Estimated by a model fitted to DFT

Rh(111) on TiSi2(111) (C54 structure) was studied in ML-predicted r²SCAN+rVV10 (remark: this method has passed no lab check, and failed one on pairs that react), where its W_sep equals 4.5 J/m2.
Within ML-predicted r²SCAN+rVV10, columbite-type CaNb2O6(010) on antifluorite Na2Te(110) is found to have a W_sep of 0.8 J/m2.
Within ML-predicted r²SCAN+rVV10, monoclinic Nb2O5(001) on monoclinic Sc2Si2O7(110) is found to have a W_sep of 0.9 J/m2.
CsCl-type TbMg(100) on tetragonal CaMoO4(001) was studied in ML-predicted r²SCAN+rVV10 (remark: this method failed a lab check: work of separation), where its W_sep equals 2.8 J/m2.
hexagonal Ru(0001) on cubic LaSn3(111) was studied in ML-predicted r²SCAN+rVV10, where its W_sep equals 3 J/m2.
Within ML-predicted r²SCAN+rVV10, hexagonal Zn(0001) on rhombohedral MoB2(10-14) is found to have a W_sep of 2 J/m2.
Within ML-predicted r²SCAN+rVV10, P6/mmm ThNi2(10-11) on Pbcn BiVO4(010) (remark: this method failed a lab check: work of separation) is found to have a W_sep of 2.1 J/m2.
Within ML-predicted r²SCAN+rVV10, TaN(10-10) [P-62m] on trigonal Mg3Nb6O11(0001) (remark: this method failed a lab check: work of separation) is found to have a W_sep of 2.8 J/m2.
Within ML-predicted r²SCAN+rVV10, spinel ZnCr2O4(110) on tetragonal AlGaAs2(112) [zincblende (110)] is found to have a W_sep of 1.6 J/m2.
Within ML-predicted r²SCAN+rVV10, trigonal Ag2BaS2(10-11) on orthorhombic Sr2In2O5(100) is found to have a W_sep of 0.9 J/m2.
Within ML-predicted r²SCAN+rVV10, P-6m2 TaN(11-20) on P63/mcm Zr5Si3(0001) is found to have a W_sep of 3.3 J/m2.
tetragonal TaP(103) on orthorhombic MgSiN2(100) was studied in ML-predicted r²SCAN+rVV10 (remark: this method failed a lab check: work of separation), where its W_sep equals 1.7 J/m2.